# Machine-learning estimates (not calculations)

Ba3LuI2O9 in P63/mmc by ML-r2SCAN => vl 4.77 km/s